# Properties predicted by machine learning for possibly hypothetical materials

At the ML-r²SCAN, averaged at 300 K, over all directions level, Na2CaUS4 (space group I-4m2) shows an average hole effective mass of 3.3 m_e.

At the ML-r2SCAN meta-GGA level, Ti8Hf4GeN8 (space group P-6m2) shows a ρ(300 K) of 53 micro-ohm cm.

At the ML-r²SCAN+rVV10 with HSE06 band edges level, 1L-PdS2 in contact with IrTe2 (remark: this method failed a lab check) shows an n-SBH of 0.95 eV.

At the ML-HSE06 hybrid DFT level, Sr6CrFe2O12 (space group C2/m) shows an estimated electronic band gap of 0.97 eV.

At the ML-r²SCAN+rVV10 level, Zn2HgSe3 (space group Imm2) shows an electron band mass of 0.083 m_e.

At the ML-r2SCAN meta-GGA level, Zr3Li2O7 (space group P4/ncc) (remark: without LO-TO splitting) shows a maximum zone-center phonon frequency (no LO-TO splitting) of 820 cm⁻¹.

According to ML-HSE06 hybrid DFT, TiMnO4 (space group I41md) has a high-frequency relative permittivity of 7.08.

At the ML-r2SCAN meta-GGA level, the (10-10) facet of AgNaF2 (space group P63/mmc) shows a surface energy σ of 0.42 J/m².

At the ML-r²SCAN with HSE06 band edges level, Ni on Sn's site in SnS2 (space group Fd-3m) (remark: further charges may be stable) shows an acceptor ionization energy (0/-) of 1.57 eV.

At the ML-r²SCAN+rVV10 with HSE06 band edges level, CoAl(110) on a LaScO3(100) substrate shows an n-SBH of 2.26 eV.

According to ML-r2SCAN meta-GGA, the BP(001)–VN interface has an interface energy per unit area of 1.13 J/m².

According to ML-r²SCAN with HSE06's shift, amorphous Ge42Sb13Te31Se14 (remark: a learned potential made the glass; this method failed a lab check) has an estimated Tauc band gap of 0.44 eV.

At the ML-r²SCAN+rVV10 level, the (120) facet of Bi3Sn3La2 (space group Pmmm) shows a surface energy σ of 0.67 J/m².

According to ML-HSE06 hybrid DFT, a samarium antisite on the lithium site in LiSmO2 (space group P3121) (remark: further charges may be stable; 4f levels left out) has a trap level E_t − E_v (+/0) of 4.95 eV.

At the ML-r2SCAN meta-GGA level, a neutral missing palladium atom in PdVTi2 (space group Fm-3m) (Pd-rich) shows a defect formation enthalpy ΔH_f of 3.22 eV.

At the ML-r2SCAN meta-GGA level, Y2Au5Ag (space group Immm) shows a ħω_p of 4.73 eV.

According to ML-r2SCAN meta-GGA, the (110) surface of ScV3Pd (space group Pm-3m) has an electron work function of 3.81 eV.

According to ML-r²SCAN with HSE06 band edges, the c-BN(001)–V3Ge interface (remark: this method failed a lab check) has an n-SBH of 3.24 eV.

According to ML-r²SCANh, Ti4HgBa3O12 (space group P42212) has a static relative permittivity of 131.

At the ML-r²SCAN+rVV10 level, Cu2IBr (space group I-42d) (remark: without LO-TO splitting) shows a maximum zone-center phonon frequency (no LO-TO splitting) of 169 cm⁻¹.

At the ML-HSE06 hybrid DFT level, Ta2Sr3GeTe2O8 (space group P-1) shows an estimated electronic band gap of 1.52 eV.

According to ML-r2SCAN meta-GGA, Ta3Co9Se3N5 (space group Cmcm) has an estimated electronic band gap of 0.00 eV.

According to ML-DD-RSH-CAM with spin-orbit coupling, VBiBa2O6 (space group P-62m) has an estimated electronic band gap of 4.63 eV.

At the ML-HSE06 hybrid DFT level, substitutional magnesium on the indium site in GaInO3 (space group R-3) (remark: further charges may be stable) shows an acceptor ionization energy (0/-) of 0.75 eV.

At the ML-r2SCAN meta-GGA level, Cu3Sc2Si (space group C2/m) shows a ρ(300 K) of 39.4 micro-ohm cm.

At the ML-r2SCAN meta-GGA level, Si3SnSe4 (space group Pm) shows a static relative permittivity of 19.6.

According to ML-r²SCAN+rVV10, the As–Sb antisite pair in Sc4SbAs3 (space group P-43m) (charge: 0) has an E_f (close antisite pair) of -0.19 eV.

At the ML-r²SCAN+U level, Mn2Ac3NaO9 (space group P-3m1) shows a B_0 of 152 GPa.

According to ML-r²SCAN+rVV10, SnCu2Li2Te4 (space group Fmm2) has an estimated electronic band gap of 0.22 eV.

According to an ML model of a learned potential, amorphous Te13Ge9Se78 has a mass density ρ_m of 4.33 g/cm³.

According to ML-HSE06 hybrid DFT, Ti3Ga2Pd2Sb4 (space group Pm) has an estimated electronic band gap of 0.00 eV.

According to ML-HSE06 + spin-orbit coupling, the InxGa1−xAs (x = 0.5)/AlSb heterojunction on ZnTe(110) (remark: this method failed a lab check) has a valence band lineup (In0.5Ga0.5As measured from AlSb) of -0.19 eV.